Estimates, from a fitted model

# ML-estimated thermal conductivity [W/(m K)]; ML-estimated Young's modulus [GPa]; ML-estimated volume per atom [Å³]
barium cadmium oxide Ba3CdO4 is 1.3, 90, 19.21
AgCrTe2 is 0.64, 48, 25.0
copper cobalt tin sulfide CuCo0.17Sn1.83S4 is 1.3, 67, 20.8
AlO0.2N0.8 is 27, 280, 10.68
V4Cd9Br2O18 is 1.7, 77, 14.49
KB0.7Y0.3W2O8 (space group C2/c) is 2.0, 77, 13.33
Sc0.48Yb1.52Si2O7 is 3.9, 190, 12.27
nickel germanide Ni2Ge3 is 34, 150, 14.35
ytterbium magnesium beryllium antimonide YbMgBeSb2 is 2.5, 74, 24.3
Pr2GeS5 is 1.4, 77, 22.8
copper chromium tin sulfide CuCr1.5Sn0.5S4 is 1.5, 90, 17.88
molybdenum nickel selenide Mo7Ni2Se2 is 5.6, 200, 15.10
ZnSnP0.4As1.6 is 2.7, 80, 24.5
lanthanum manganese aluminum sulfide La3MnAlS7 is 1.3, 77, 22.7
Rb2GeAs2 is 1.2, 23, 33.3
PtSeS (space group P-3m1) is 15, 78, 19.29
Ge4Te2S3 is 1.0, 32, 25.4
ZnGeS3 is 2.5, 51, 21.4
indium chloride InCl3 is 1.7, 20, 26.5
strontium europium iron phosphide Sr0.94Eu0.06Fe1.75P2 is 4.6, 130, 17.33
indium titanium oxide In4Ti3O12 is 2.8, 220, 11.30
LuSbS2O is 2.0, 80, 20.1
Sc0.98Yb0.02BO3 is 20, 220, 10.08
Cr0.98Ti0.02NiSb is 13, 140, 16.63
Fe3Si0.05Sb0.95P8 (space group P2/m) is 10, 280, 14.42
magnesium titanium selenide MgTiSe3 is 1.2, 70, 21.9
Si0.97Ge0.03 is 49, 150, 20.2
indium aluminum nitride In0.95Al0.05N is 38, 150, 15.15
Fe2S3 (space group Ia-3) is 5.1, 110, 15.96
SrSnC2N2O4 is 2.5, 70, 13.29
zinc magnesium selenide Zn0.8Mg0.2Se is 4.4, 67, 23.4
Cd3Se3ClO (space group R3m) is 0.8, 37, 24.4